Q: What does ML-hybrid DFT (HSE06) give for amorphous Sb oxynitride with 37% N (remark: a learned potential made the glass)?
A: The predicted band gap (tail states included) is 2.5 eV.

Task: estimate the ML-hybrid DFT (HSE06) result for amorphous Si90Sr10 oxynitride with 37% N (remark: a learned potential made the glass).
Answer: predicted band gap (tail states included) 4.4 eV

Q: What does ML-hybrid DFT (HSE06) give for amorphous Si83Ti17 oxynitride with 19% N (remark: a learned potential made the glass)?
A: The predicted band gap (tail states included) is 3.3 eV.

Q: What does ML-hybrid DFT (HSE06) give for amorphous Si62Y31Sc7 oxynitride with 12% N (remark: a learned potential made the glass)?
A: The predicted band gap (tail states included) is 4.9 eV.